ML estimates for real and hypothetical materials (not simulated directly).

Calculations on VIrGe (space group F-43m) (temperature: 300) with ML-r²SCAN yield an average LTC at 300 K excluding isotope scattering, from r2SCAN Boltzmann transport calculations of 33 W/m·K. Calculations on Ba4FeTe5 (space group P21) with ML-r2SCAN+rVV10 yield a rigidity modulus of 14.1 GPa. Calculations on Zr2Nb3ZnB8 (space group Cm) with ML-PBEsol yield a rigidity modulus of 193 GPa. With ML-r2SCAN+rVV10 with HSE06 band edges, we obtain for the point defect Li_Cd in ordered CdTe0.875Se0.125 (space group F-43m) (remark: further charges may be stable) a (-1/0) CTL above the VBM of 0.06 eV. Calculations on Ge3BC3P (space group P21) with ML-HSE06 with spin-orbit coupling where it matters, averaged at 300 K, over all directions yield a direction-averaged hole mass from HSE06 of 0.44 m_0. Calculations on Na3AgBr4 (space group Pmn21) with ML-HSE06 yield an estimated band gap of 4.16 eV. With ML-PBEsol, we obtain for the (010) surface of Al3Ir (space group Cmmm) an E_surf of 1.26 J m-2. With ML-r2SCAN+U, we obtain for the (10-14) surface of CaSn(BO3)2 (space group R-3) an E_vac − E_VBM of 6.73 eV. Calculations on a δ-NbN (100)/α-SnWO4 (010) stack with ML-r2SCAN+rVV10 with HSE06 band edges (remark: this method failed a lab check) yield an n-type barrier height of -0.03 eV. Calculations on ZrPdSn (space group Cmmm) with ML-r²SCAN yield a direction-averaged coefficient of linear thermal expansion (CLTE) at 300 K of 9.3 ×10⁻⁶ K⁻¹. Calculations on MgCu4Ca(110) (space group F-43m) with ML-r²SCAN yield an E_surf of 1.22 J m-2. With ML-r2SCAN+rVV10, we obtain for 1L-SnSe supported on HfSiS a work per unit area to rigidly separate the interface of 0.38 J m-2.